{"formula": "KAuO2 (010) on PdSe (001)", "xc": "ML-r²SCAN+rVV10", "remark": "this method failed a lab check", "work of separation [J/m²]": 0.60}
{"formula": "ordered SbTe0.5Se2.5", "sg": "Cmcm, orthorhombic", "xc": "ML-r²SCAN", "formation energy [eV/atom]": -0.07}
{"formula": "film of MnLu on a-HfO2, with 7 interfacial O atoms per nm²", "xc": "ML-r²SCAN", "remark": "a learned potential made the glass; this method failed a lab check", "effective work function [eV]": 3.41}
{"formula": "BaSnCl2O2", "sg": "P-1, triclinic", "xc": "ML-r²SCAN", "mean lattice thermal conductivity with one isotope of each element at 300 K by the Boltzmann equation in r2SCAN [W/(m K)]": 1.48}
{"formula": "trigonal Si3N4 (10-10)/AgYTe2 (001)", "xc": "ML-r²SCAN+rVV10 with HSE06 band edges", "valence offset (film less substrate) [eV]": -1.85}
{"formula": "CsDy2PdO4", "sg": "P21/c, monoclinic", "xc": "ML-r²SCAN+U", "remark": "4f levels left out", "predicted band gap [eV]": 0.90}
{"formula": "amorphous Te62Ge23Si15 oxide", "xc": "ML-r²SCAN+rVV10", "remark": "a learned potential made the glass", "density [g/cm³]": 4.88}
{"formula": "film of Lu3Tl on a-ZrO2", "xc": "ML-r²SCAN", "remark": "a learned potential made the glass; this method failed a lab check", "effective work function [eV]": 3.57}
{"formula": "In0.3125Ga0.6875As/Si on Si(001)", "xc": "ML-HSE06+SOC", "remark": "this method failed a lab check", "hole barrier from the first layer into the second [eV]": 0.66}
{"formula": "orthorhombic La2TiO5", "xc": "ML-r²SCAN, quasi-harmonic to first order", "mean linear thermal expansion at 300 K by r2SCAN [10⁻⁶/K]": 8.0}
{"formula": "Ge12H12Br2CuN2", "sg": "C2/c, monoclinic", "xc": "ML-r²SCAN+rVV10", "electron effective mass [m_e]": 1.52}
{"formula": "MgTiAl2Ga4Ru", "sg": "C2/m, monoclinic", "xc": "ML-r²SCAN", "shear modulus [GPa]": 65}